Estimates, from a fitted model

For each compound: ML-estimated average atomic volume [Å³ per atom]; ML-estimated Debye temperature [K]; ML-estimated thermal conductivity [W/mK]; ML-estimated highest phonon frequency [cm-1]; ML-estimated shear modulus [GPa]
Rb17BiP6N2O5 is 30.0, 160, 0.68, 734, 9.4
Pt2Br2O is 21.8, 150, 3.0, 683, 15.6
Mg3BPO7 (space group Cm, #8) is 10.40, 670, 3.7, 1400, 61
Ga6H8AuN4O is 12.41, 290, 2.7, 2169, 19.3
MgSi7Rh3 is 14.59, 480, 11, 453, 75
Hg8Fe2MnF24 is 14.23, 200, 1.0, 518, 16.8
Cr4NiH10C14I2O4 is 13.91, 260, 3.0, 3323, 10.2
Ba2Cu6As6PdO24 is 13.32, 330, 2.4, 931, 28.1
NbPRh is 14.03, 370, 9, 415, 93
Sb2BH4F16 is 12.86, 210, 1.2, 2020, 7.1
Sn4In6S13 is 23.0, 230, 0.9, 318, 21.6
IrZr2N3 is 11.61, 490, 18, 625, 135
Sn3Er5Br is 26.1, 230, 5.8, 189, 37.0
Au3HgKC6N6 is 19.66, 150, 1.5, 2247, 8.5
SnAl2La6S14 is 23.8, 280, 1.0, 465, 26.8
Ta4RbCl11 is 23.4, 180, 2.1, 398, 14.4
Mn2Se4O11 is 14.06, 300, 2.5, 848, 23.5
Rb3MgI5 is 43.8, 120, 0.50, 199, 6.0
CePPd3 is 17.60, 220, 2.8, 303, 39.8
Ca2H3Cl is 14.48, 480, 4.1, 1075, 31.8
InLiSr2B4S10 is 20.8, 270, 1.2, 922, 17.1
Mn5Rb3S10Tl2 is 26.1, 190, 1.2, 374, 13.2
H7BrO6 is 9.95, 290, 1.2, 2798, 8.8
Al12CaH12 (space group P31c, #159) is 12.79, 520, 6.3, 1437, 28.8
Sr3Tm4O9 (space group R3) is 15.32, 380, 2.2, 671, 62
Er3B5O12 is 9.73, 640, 7.4, 1227, 104
Zr2H5SN2 is 11.87, 370, 6.8, 2190, 27.4
BiSr2Cs2P7O22 is 15.16, 340, 1.2, 1197, 27.6
Co29Al10Dy3Si4 is 12.56, 450, 9, 442, 83
AgLi3Se2 is 19.07, 270, 1.8, 361, 20.8
Rb2ZrI3Br3 is 38.5, 120, 0.50, 221, 6.7
C7F7S5Ru (space group P-1, #2) is 16.49, 190, 2.0, 1667, 5.3